Surrogate-model predictions

formula, method, remark, result
P63/mmc Mg(10-10) on P63/mmc CrSb(0001), ML-r²SCAN+rVV10, -, work of separation (WoS) 1.62 J/m2
P63/mmc ScTe(10-11) on P-6m2 TaN(10-10), ML-r²SCAN+rVV10, -, work of separation (WoS) 1.97 J/m2
P-62m Pt2Ge(10-10) on Fm-3m CaO(100), ML-r²SCAN+rVV10, this method failed a lab check: work of separation, work of separation (WoS) 1.13 J/m2
Cmcm CaAg(001) on Pm-3m BaMoO3(110), ML-r²SCAN+rVV10, -, work of separation (WoS) 1.52 J/m2
Fd-3m HfMo2(110) on P4/mmm TaRu(101), ML-r²SCAN+rVV10, -, work of separation (WoS) 5.01 J/m2
Fd-3m MgIn2S4(100) on Cmc21 SrBi2Ta2O9(100), ML-r²SCAN+rVV10, -, work of separation (WoS) 1.04 J/m2
P3221 CaIr2P2(10-10) on P2/c MgWO4(010), ML-r²SCAN+rVV10, -, work of separation (WoS) 0.9 J/m2
R-3m YOF(0001) on I4/mmm Dy2O2Te(101), ML-r²SCAN+rVV10, -, work of separation (WoS) 0.63 J/m2
P21/c Co2Al9(101) on I4/mmm In(101), ML-r²SCAN+rVV10, -, work of separation (WoS) 1.97 J/m2
Fm-3m Pt(110) on Pnma CaSnO3(001), ML-r²SCAN+rVV10, this method failed a lab check: work of separation, work of separation (WoS) 2.25 J/m2
R-3m Bi(0001) on Fm-3m Au(110), ML-r²SCAN+rVV10, -, work of separation (WoS) 1.2 J/m2
Li(110) in contact with HfO2(101) (tetragonal zirconia type), ML-r²SCAN+rVV10, this method failed a lab check: a work of adhesion's change between two substrates, interfacial cleavage energy 1.36 J/m2
P6/mmm YSi2(11-20) on Im-3m Nb(111), ML-r²SCAN+rVV10, -, work of separation (WoS) 3.1 J/m2
Pm-3m Ti3AlN(110) on Pa-3 PtAs2(100), ML-r²SCAN+rVV10, this method failed a lab check: work of separation, work of separation (WoS) 3.46 J/m2
P6/mmm TaB2(0001) on I41/amd TaBO4(100), ML-r²SCAN+rVV10, this method failed a lab check: work of separation, work of separation (WoS) 2.26 J/m2
Cmcm HfGe2(010) on Fddd Ag2SO4(011), ML-r²SCAN+rVV10, this method failed a lab check: work of separation, work of separation (WoS) 1.72 J/m2
TiN(001) in contact with ruthenium diboride-structured RuB2(110), ML-r²SCAN+rVV10, "this method has passed no lab check, and failed one on pairs that react", interfacial cleavage energy 2.04 J/m2
P-3m1 PtTe2(0001) on P4/nmm BaHI(001), ML-r²SCAN+rVV10, this method failed a lab check: work of separation, work of separation (WoS) 0.2 J/m2
P4/mmm TiAlN2(001) [rock salt (100)] on I4/mmm Sr3Ti2O7(001), ML-r²SCAN+rVV10, this method failed a lab check: work of separation, work of separation (WoS) 1.24 J/m2
R-3m PtCoO2(0001) on I4/mcm CuAl2(101), ML-r²SCAN+rVV10, -, work of separation (WoS) 5.62 J/m2
I-4 ZnAl2Te4(100) on Cmcm BaZnOS(010), ML-r²SCAN+rVV10, -, work of separation (WoS) 0.21 J/m2
I4/mcm Hf2Ge(101) on I41/amd Sn(110), ML-r²SCAN+rVV10, -, work of separation (WoS) 2.35 J/m2
Pm-3m Ti3AlN(110) on P63/mmc LaSeF(10-14), ML-r²SCAN+rVV10, this method failed a lab check: work of separation, work of separation (WoS) 2.2 J/m2
R-3m PtCoO2(0001) on P-3m1 BaMg2Sb2(0001), ML-r²SCAN+rVV10, this method failed a lab check: work of separation, work of separation (WoS) 3.26 J/m2